Neural-network predictions for known or invented materials.

Crystal & Space group & Theory & α_el [Å³ per formula unit] \\
\hline
Ba₃CaZr₂CoO₁₀ & Pnnm & ML-HSE06 & 32.2 \\